Estimated by a model fitted to DFT

estimated r²SCAN+rVV10 run on P21 Te2O5(001) on Cmce KO(111) finished: work of separation W_sep = 0.6 J m⁻²
estimated r²SCAN+rVV10 run on Im-3m Ir3Ge7(110) on Fm-3m LiI(100) (remark: this method failed a lab check: work of separation) finished: work of separation W_sep = 0.5 J m⁻²
estimated r²SCAN+rVV10 run on MoB2 (01-12) with a Gd2BiO2 (101) overlayer finished: work of separation W_sep = 2.3 J m⁻²
estimated r²SCAN+rVV10 run on TiB (210) with a Re (10-10) overlayer finished: work of separation W_sep = 5.7 J m⁻²
estimated r²SCAN+rVV10 run on Rb2PtCl6 (100) with a Ca4P2O (001) overlayer finished: work of separation W_sep = 0.3 J m⁻²
estimated r²SCAN+rVV10 run on Cmcm NaAlF4(010) on R-3m Bi2Se3(0001) finished: work of separation W_sep = 0.2 J m⁻²
estimated r²SCAN+rVV10 run on MoP (0001) with a NiS (11-20) overlayer finished: work of separation W_sep = 3.8 J m⁻²
estimated r²SCAN+rVV10 run on Pm-3m HoHg(110) on I4/mcm Co2B(211) finished: work of separation W_sep = 3.1 J m⁻²
estimated r²SCAN+rVV10 run on I-42m Cu2ZnGeSe4(001) on P3m1 CuScS2(11-20) finished: work of separation W_sep = 0.6 J m⁻²
estimated r²SCAN+rVV10 run on PtSi (011) with a Ti2O (10-10) overlayer finished: work of separation W_sep = 4 J m⁻²
estimated r²SCAN+rVV10 run on I4/mcm Ta2B(001) on Fm-3m Mg2Sn(111) (remark: this method failed a lab check: work of separation) finished: work of separation W_sep = 1.8 J m⁻²
estimated r²SCAN+rVV10 run on Cu (111) on top of rhombohedral oxyfluoride-type YOF (0001) (remark: this method failed a lab check: a work of adhesion's change between two substrates) finished: work of separation W_sep = 0.5 J m⁻²
estimated r²SCAN+rVV10 run on I4/mcm TiSb2(101) on P4/nmm ZrS(001) finished: work of separation W_sep = 0.7 J m⁻²
estimated r²SCAN+rVV10 run on RuO2 (101) with a MoP (0001) overlayer finished: work of separation W_sep = 4.5 J m⁻²
estimated r²SCAN+rVV10 run on I4/mmm TiGa3(001) on R-3m Sr2NBr(10-11) (remark: this method failed a lab check: work of separation) finished: work of separation W_sep = 0.7 J m⁻²
estimated r²SCAN+rVV10 run on FeP2 (010) with a ZrSi (111) overlayer (remark: this method failed a lab check: work of separation) finished: work of separation W_sep = 2.8 J m⁻²
estimated r²SCAN+rVV10 run on Pd(001) on Zr-ended ZrB2(0001) (aluminium diboride structure) (remark: this method has passed no lab check, and failed one on pairs that react) finished: work of separation W_sep = 5.7 J m⁻²
estimated r²SCAN+rVV10 run on Pnma SnS(100) on P4mm PbTiO3(210) finished: work of separation W_sep = 0.6 J m⁻²
estimated r²SCAN+rVV10 run on Cr (100) with a Rh (111) overlayer finished: work of separation W_sep = 4.8 J m⁻²
estimated r²SCAN+rVV10 run on LaBi (100) with a Cu6Sn5 (100) overlayer finished: work of separation W_sep = 1.2 J m⁻²
estimated r²SCAN+rVV10 run on CuZn (110) on top of rock salt-type HfC (001) (remark: this method has passed no lab check, and failed one on pairs that react) finished: work of separation W_sep = 2.2 J m⁻²
estimated r²SCAN+rVV10 run on TiSi2 (111) [Fddd] with a BaPd (010) overlayer finished: work of separation W_sep = 1.5 J m⁻²
estimated r²SCAN+rVV10 run on R-3m RbTmO2(10-14) on P21/m HfSe3(10-1) finished: work of separation W_sep = 0.6 J m⁻²
estimated r²SCAN+rVV10 run on Cmcm CaAg(010) on Fm-3m Co2FeAl(111) finished: work of separation W_sep = 2.4 J m⁻²
estimated r²SCAN+rVV10 run on P63/mmc Lu(0001) on Cmcm VB(010) finished: work of separation W_sep = 3.9 J m⁻²
estimated r²SCAN+rVV10 run on P63/mmc Mg(0001) on P4/mmm FePt(100) finished: work of separation W_sep = 3.3 J m⁻²
estimated r²SCAN+rVV10 run on AlB2-type YSi2 (10-10) with a RuO2 (100) overlayer finished: work of separation W_sep = 3.9 J m⁻²
estimated r²SCAN+rVV10 run on ZnGa2O4 (110) with a SmSF (001) overlayer finished: work of separation W_sep = 0.9 J m⁻²
estimated r²SCAN+rVV10 run on Zr (0001) on top of ζ-Fe2N-type V2C (111) (remark: this method has passed no lab check, and failed one on pairs that react) finished: work of separation W_sep = 4.2 J m⁻²
estimated r²SCAN+rVV10 run on Pm-3m ScF3(110) on P-3m1 CaMg2Bi2(0001) finished: work of separation W_sep = 0.6 J m⁻²
estimated r²SCAN+rVV10 run on MgB9N (0001) with a HoS (100) overlayer (remark: this method failed a lab check: work of separation) finished: work of separation W_sep = 1.5 J m⁻²
estimated r²SCAN+rVV10 run on Ti3InN (111) with a Pt2Ge (11-21) overlayer finished: work of separation W_sep = 4.2 J m⁻²